Compound, Space group, Functional, Estimated bandgap [eV]
tetragonal CsRbSiBr2F4, I4/mmm, ML-HSE06 hybrid DFT, 6.0
monoclinic CsScMnVH2O8, C2/c, ML-HSE06 hybrid DFT, 3.0
tetragonal GaNaO2, P4/mmm, ML-HSE06 hybrid DFT, 3.3
tetragonal Zn3Hg3Te2Ru3F23, I-42d, ML-HSE06 hybrid DFT, 1.8